{"formula": "Ca4RhC2Se", "sg": "P-6m2", "xc": "ML-r²SCAN", "optical absorption per unit volume of a small spherical particle in water between 700 and 1350 nm [μm²/μm³]": 11.5}
{"formula": "BaCeAgTe₂Se", "sg": "Cmcm", "xc": "ML-r2SCAN+rVV10", "cell volume per atom [Å³/atom]": 31.4}
{"formula": "Pd₂InAs", "sg": "Pmn2₁", "xc": "ML-r²SCAN", "Re εr at 633 nm wavelength": -3.4}
{"formula": "hexagonal Ti₂AlC (0001) on a hexagonal AlN (101̄0) substrate", "xc": "ML-r2SCAN+rVV10", "interfacial dipole shift [eV]": 1.27}
{"formula": "amorphous Y77Si15Mg8 oxide", "xc": "ML-r2SCAN+rVV10", "remark": "a learned potential made the glass", "⟨CN_cation⟩": 5.86}
{"formula": "Hf3Ru12Ga", "sg": "F-43m", "xc": "ML-r²SCAN", "average imaginary part of the interband relative permittivity (800–2500 nm)": 76.7}
{"formula": "AlInSn2Se2", "sg": "P-1", "xc": "ML-r2SCAN+rVV10 and r2SCAN", "electron Fröhlich coupling constant": 0.43}
{"formula": "Ti12Fe2PdRh6Au3", "sg": "R-3m", "xc": "ML-r²SCAN", "modulus of elasticity in tension [GPa]": 135}
{"formula": "Tb2ZrScTa2O3", "sg": "F-43m", "xc": "ML-r²SCAN", "remark": "4f moments left out", "net magnetic moment μ [μ_B/atom]": 0.000}
{"formula": "titanite-type CaAlTaO₅", "case": "W-on-Ta substitution (W_{Ta})", "xc": "ML-HSE", "remark": "further charges may be stable", "trap depth Ec − Et (+/0) [eV]": 1.78}
{"formula": "PtInF₆", "sg": "P1̄", "xc": "ML-HSE", "optical refractive index": 1.623}
{"formula": "MgMn₂Nb₂O₈", "sg": "Imm2", "xc": "ML-r2SCAN+U", "theoretical density [g cm⁻³]": 4.64}
{"formula": "PrNi₂Pt", "sg": "P4/mmm", "xc": "ML-r²SCAN", "transverse speed of sound [km/s]": 2.14}
{"formula": "Al2Fe6Ni16Pt", "sg": "R-3m", "xc": "ML-r²SCAN", "saturation magnetic polarisation Js [T]": 1.161}
{"formula": "Rb₃AgFe₂O₈", "sg": "P3̄m1", "xc": "ML-r2SCAN+U", "CB1–CB2 separation within the CBM spin channel [eV]": 0.04}
{"formula": "Ag₂HgSiSeTe₃", "sg": "Pc", "xc": "ML-r²SCAN", "modulus of elasticity in tension [GPa]": 34.5}
{"formula": "Sc₆O", "sg": "P3̄1m", "xc": "ML-r²SCAN", "elastic stiffness C12 [GPa]": 42}
{"formula": "La₃BiPb₂O₆", "sg": "R3̄m", "xc": "ML-r²SCAN", "net magnetic moment μ [μ_B/atom]": 0.000}
{"formula": "magnesium germanide (Mg₂Ge)", "sg": "Fm3̄m", "xc": "ML-r2SCAN shifted to the HSE06 gap", "photon energy at which the direct absorption coefficient reaches 10 μm⁻¹ [eV]": 2.32}
{"formula": "cesium hexachloroselenate (Cs₂SeCl₆)", "sg": "Fm3̄m", "xc": "ML-r2SCAN+rVV10", "vibrational free energy at 600 K [meV per atom]": -204}
{"formula": "wurtz-stannite Cu₂MgSiS₄ (110) on a cubic BaO (100) substrate", "xc": "ML-r2SCAN+rVV10", "interfacial dipole shift [eV]": 1.79}
{"formula": "BaSr7Mg5", "sg": "Imm2", "xc": "ML-r²SCAN", "bulk-to-shear modulus ratio": 1.97}
{"formula": "Mn₃Ag", "sg": "P4/nmm", "xc": "ML-r²SCAN", "interband contribution to ε2 at 3 eV": 11.6}
{"formula": "Sr₃Te₃O₁₀", "sg": "Imm2", "case": "neutral O monovacancy (V_{O})", "xc": "ML-r²SCAN", "ΔM_tot per vacancy [μB]": -0.003}